two-layer CrBr3 was studied in ML-r2SCAN+rVV10 (remark: this method failed a lab check), where its work of separation equals 0.20 J/m². Within ML-r2SCAN+rVV10, bilayer CrSBr (remark: this method failed a lab check) is found to have a work of separation of 0.24 J/m². two-layer (BrO)2SeO4 was studied in ML-r2SCAN+rVV10 (remark: this method failed a lab check), where its work of separation equals 0.26 J/m². Within ML-r2SCAN+rVV10, two-layer As2S3 (remark: this method failed a lab check) is found to have a work of separation of 0.26 J/m². Within ML-r2SCAN+rVV10, two-layer TiTeSe (remark: this method failed a lab check) is found to have a work of separation of 0.33 J/m². Within ML-r2SCAN+rVV10, two-layer CrAgSe2Te6 (remark: this method failed a lab check) is found to have a work of separation of 0.38 J/m². Within ML-r2SCAN+rVV10, two-layer TlS (remark: this method failed a lab check) is found to have a work of separation of 0.36 J/m². bilayer ScCd2S4 was studied in ML-r2SCAN+rVV10 (remark: this method failed a lab check), where its work of separation equals 0.36 J/m². bilayer Pa3Se4Cl was studied in ML-r2SCAN+rVV10 (remark: this method failed a lab check), where its work of separation equals 0.33 J/m². Within ML-r2SCAN+rVV10, bilayer KC3H3O3 (remark: this method failed a lab check) is found to have a work of separation of 0.22 J/m². Within ML-r2SCAN+rVV10, two-layer ZrTiSe4 (remark: this method failed a lab check) is found to have a work of separation of 0.31 J/m². Within ML-r2SCAN+rVV10, the 1T-NiS2 bilayer (remark: this method failed a lab check) is found to have a work of separation of 0.43 J/m².